Surrogate-model predictions for possibly hypothetical materials:

When CsAsH in C2/m, no. 12 is calculated with ML-r²SCAN+rVV10, the bulk modulus is 12.9 GPa. When a (001)-oriented RbNa3Li12Si4O16 surface in I4/m, no. 87 is calculated with ML-r²SCAN, the surface energy γ is 0.87 J/m². When Ti2Ag2Al in P4/m, no. 83 is calculated with ML-r²SCAN, the G-modulus is 47.5 GPa. When a (331)-oriented Ta2VOs surface in Fm-3m, no. 225 is calculated with ML-r²SCAN, the work function Φ is 4.21 eV. When Na4Tl3InSn3F21 in R3m is calculated with ML-HSE, the estimated bandgap energy is 3.04 eV. When chalcopyrite CuBS2(101) on a tetragonal Ba4As2O(001) substrate is calculated with ML-r²SCAN+rVV10 with HSE06 band edges, the hole barrier from CuBS2 into Ba4As2O is -0.99 eV. We ran ML-r²SCAN on RbTcF8 in P4/nmm, no. 129 and found that its estimated bandgap energy is 1.22 eV. We ran ML-r²SCAN+rVV10 with HSE06 band edges on orthorhombic CsPbBr3(010) with a rhombohedral Ni3S2(01-12) overlayer (remark: this method failed a lab check) and found that its Ec − EF at the interface is 0.75 eV.